Machine-learning estimates, not calculations

| Crystal | Functional | Remark | Result |
|---|---|---|---|
| P63/mcm Y5Si3(10-10) on P4/mmm SrNb4O6(001) | ML-predicted r2SCAN+rVV10 | - | separation work 2.02 J m⁻² |
| Ba3As2O8 (01-12)/KLaO2 (10-14) stack | ML-predicted r2SCAN+rVV10 | - | separation work 0.75 J m⁻² |
| SrNbO3 (010)/LiTl (110) stack | ML-predicted r2SCAN+rVV10 | - | separation work 1.2 J m⁻² |
| NbP (001)/CuScO2 (10-10) stack | ML-predicted r2SCAN+rVV10 | this method failed a lab check: work of separation | separation work 2.4 J m⁻² |
| Fm-3m TiN(100) on P-3m1 La2O2S(0001) | ML-predicted r2SCAN+rVV10 | this method failed a lab check: work of separation | separation work 0.88 J m⁻² |
| NiAl(110) on KBr(001) (rock salt structure) | ML-predicted r2SCAN+rVV10 | this method failed a lab check: a work of adhesion's change between two substrates | ideal work of separation (W_sep) 0.35 J m⁻² |
| YB2 (11-20)/ZnO (11-20) stack | ML-predicted r2SCAN+rVV10 | this method failed a lab check: work of separation | separation work 2.55 J m⁻² |
| Nb4AlC3 (0001)/Si (100) stack | ML-predicted r2SCAN+rVV10 | this method failed a lab check: work of separation | separation work 3.78 J m⁻² |
| Ca2Al2O5 (010)/KI (100) stack | ML-predicted r2SCAN+rVV10 | - | separation work 0.55 J m⁻² |
| ZrW2 (100)/ZnO (11-20) stack | ML-predicted r2SCAN+rVV10 | this method failed a lab check: work of separation | separation work 3.13 J m⁻² |
| BaSe3 (101)/SrCl2 (111) stack | ML-predicted r2SCAN+rVV10 | - | separation work 0.29 J m⁻² |
| WB (001)/Cs2P3 (001) stack | ML-predicted r2SCAN+rVV10 | this method failed a lab check: work of separation | separation work 0.48 J m⁻² |
| Co2FeSi (100)/Mo2N (001) stack | ML-predicted r2SCAN+rVV10 | - | separation work 4.1 J m⁻² |
| Pd7Se2 (001)/AlGaAs2 (100) [zincblende (110)] stack | ML-predicted r2SCAN+rVV10 | this method failed a lab check: work of separation | separation work 2.03 J m⁻² |
| HfW2 (111)/ThN (111) stack | ML-predicted r2SCAN+rVV10 | - | separation work 3.76 J m⁻² |
| Sb2Te3 (0001)/GeS (001) stack | ML-predicted r2SCAN+rVV10 | - | separation work 0.23 J m⁻² |
| TaRu (110)/V (110) stack | ML-predicted r2SCAN+rVV10 | - | separation work 5.12 J m⁻² |
| F-43m LiZnP(110) on I4mm Pb2ZrTiO6(110) [perovskite (100)] | ML-predicted r2SCAN+rVV10 | - | separation work 1.01 J m⁻² |
| Cmcm ZrSi2(010) on I4/mcm Ta2B(001) | ML-predicted r2SCAN+rVV10 | - | separation work 5.4 J m⁻² |
| tetragonal GeO2 (110)/Ba2Bi2O5 (011) stack | ML-predicted r2SCAN+rVV10 | - | separation work 0.87 J m⁻² |
| Fm-3m ThN(100) on Cmcm HfGe2(021) | ML-predicted r2SCAN+rVV10 | - | separation work 1.94 J m⁻² |
| ZrH2 (112)/Ca2Sn (100) stack | ML-predicted r2SCAN+rVV10 | this method failed a lab check: work of separation | separation work 1.7 J m⁻² |
| Ibam SiSe2(110) on I-4 ZnIn2Se4(001) | ML-predicted r2SCAN+rVV10 | - | separation work 0.21 J m⁻² |
| NaTaO3 (120)/Ca (001) interface | ML-predicted r2SCAN+rVV10 | this method failed a lab check: a work of adhesion's change between two substrates | ideal work of separation (W_sep) 1.29 J m⁻² |
| P63/m Ti3Se4(10-10) on R-3m SrZrN2(10-14) | ML-predicted r2SCAN+rVV10 | this method failed a lab check: work of separation | separation work 1.6 J m⁻² |
| TaRu (101)/CuSe2 (010) stack | ML-predicted r2SCAN+rVV10 | - | separation work 2.99 J m⁻² |
| CrB4 (101)/SrZnF4 (001) stack | ML-predicted r2SCAN+rVV10 | this method failed a lab check: work of separation | separation work 0.9 J m⁻² |
| Y(0001) on TiSi2(001) (C49 structure) | ML-predicted r2SCAN+rVV10 | this method has passed no lab check, and failed one on pairs that react | ideal work of separation (W_sep) 2.99 J m⁻² |
| MgAl2O4 (110)/LiZnN (110) stack | ML-predicted r2SCAN+rVV10 | - | separation work 1.73 J m⁻² |
| Nb(110) on Ta-ended TaN(10−12) (tungsten carbide structure) | ML-predicted r2SCAN+rVV10 | this method has passed no lab check, and failed one on pairs that react | ideal work of separation (W_sep) 4.01 J m⁻² |
| YAg (110)/Bi (01-12) stack | ML-predicted r2SCAN+rVV10 | - | separation work 1.74 J m⁻² |
| β-Co (111)/AgCuS (110) stack | ML-predicted r2SCAN+rVV10 | this method failed a lab check: work of separation | separation work 2.04 J m⁻² |